1. Zn<sub>13</sub>Eu (No. 226): ML-r²SCAN ω<sub>p</sub> 3.32 eV
2. TiCrBeS<sub>4</sub> (No. 74): ML-r²SCAN ω<sub>p</sub> 1.23 eV
3. Y2Pt3GaGe4 (P-4m2): ML-r²SCAN ω<sub>p</sub> 4.40 eV
4. SnZn<sub>5</sub>Y<sub>2</sub> (No. 63): ML-r²SCAN ω<sub>p</sub> 3.21 eV
5. Ta<sub>2</sub>Sr<sub>2</sub>O<sub>5</sub>N (No. 123): ML-r²SCAN ω<sub>p</sub> 3.80 eV
6. AuMg<sub>2</sub>Sr<sub>8</sub> (No. 12): ML-r²SCAN ω<sub>p</sub> 2.12 eV
7. Ta3Ti3Rh2 (Pmm2): ML-r²SCAN ω<sub>p</sub> 3.47 eV
8. La<sub>8</sub>P<sub>4</sub>S<sub>3</sub> (No. 38): ML-r2SCAN+rVV10 ω<sub>p</sub> 2.85 eV
9. AlIr<sub>3</sub>Sc<sub>2</sub> (No. 65): ML-r²SCAN ω<sub>p</sub> 2.14 eV
10. SnIr<sub>2</sub>Ba<sub>2</sub> (No. 15): ML-r²SCAN ω<sub>p</sub> 1.79 eV
11. Al<sub>6</sub>ZnMg<sub>10</sub> (No. 189): ML-r²SCAN ω<sub>p</sub> 5.27 eV
12. RhSc<sub>3</sub>Ge<sub>3</sub>Si<sub>2</sub> (No. 189): ML-r²SCAN ω<sub>p</sub> 3.66 eV
13. Ag<sub>12</sub>Ba<sub>3</sub>SbP<sub>6</sub> (No. 194): ML-r²SCAN ω<sub>p</sub> 2.36 eV
14. Y<sub>4</sub>SnCBi (No. 63): ML-r²SCAN ω<sub>p</sub> 2.32 eV
15. Rh<sub>3</sub>FeV<sub>2</sub> (No. 65): ML-r²SCAN ω<sub>p</sub> 4.16 eV
16. Co<sub>5</sub>Sc<sub>5</sub>Sb<sub>4</sub>As<sub>6</sub> (No. 187): ML-r²SCAN ω<sub>p</sub> 2.54 eV
17. MnW<sub>5</sub>Ta<sub>6</sub> (No. 71): ML-r²SCAN ω<sub>p</sub> 5.07 eV
18. CrSi3Ni4Pt8 (I-4m2): ML-r²SCAN ω<sub>p</sub> 3.26 eV
19. Ag<sub>2</sub>NiLa<sub>2</sub> (No. 12): ML-r²SCAN ω<sub>p</sub> 2.79 eV
20. Nb<sub>5</sub>TiSb<sub>2</sub> (No. 115): ML-r²SCAN ω<sub>p</sub> 2.81 eV
21. ZnSr (No. 63): ML-r²SCAN ω<sub>p</sub> 4.29 eV
22. Pd<sub>5</sub>Cu<sub>2</sub>Al<sub>2</sub>NbTi<sub>6</sub> (No. 71): ML-r²SCAN ω<sub>p</sub> 2.77 eV
23. AlIrCe (No. 12): ML-r²SCAN ω<sub>p</sub> 2.09 eV
24. MoScN<sub>2</sub> (No. 156): ML-r²SCAN ω<sub>p</sub> 2.95 eV